bilayer AuAgI4 by ML-r2SCAN+rVV10 (remark: this method failed a lab check) -> work of adhesion (W$_{ad}$) 0.264 J m⁻²
ZrSeS (2L) by ML-r2SCAN+rVV10 (remark: this method failed a lab check) -> work of adhesion (W$_{ad}$) 0.278 J m⁻²